Properties predicted by machine learning (not simulated directly):

We ran an ML model of a dielectric-dependent hybrid + SOC on the K0.5Na0.5NbO3–NaSbO3 heterointerface, coherently strained to (001)-oriented LaAlO3 (remark: this method failed a lab check) and found that its electron barrier from K0.5Na0.5NbO3 into NaSbO3 is -0.08 eV.
We ran an ML model of a dielectric-dependent hybrid + SOC on the KTa0.25Nb0.75O3–BaZr0.75Ge0.25O3 heterointerface, coherently strained to (001)-oriented AgNbO3 (remark: this method failed a lab check) and found that its electron barrier from KTa0.25Nb0.75O3 into BaZr0.75Ge0.25O3 is 2.36 eV.
We ran an ML model of a dielectric-dependent hybrid + SOC on β-Ga2O3/β-Al1.25Ga0.75O3 on β-Al0.75Ga1.25O3(001) (remark: this method failed a lab check) and found that its electron barrier from β-Ga2O3 into β-Al1.25Ga0.75O3 is 1.18 eV.
When the β-Al1.5Ga0.5O3–β-AlGaO3 heterointerface, coherently strained to (001)-oriented β-Al1.5In0.25Ga0.25O3 is calculated with an ML model of a dielectric-dependent hybrid + SOC (remark: this method failed a lab check), the electron barrier from β-Al1.5Ga0.5O3 into β-AlGaO3 is -0.39 eV.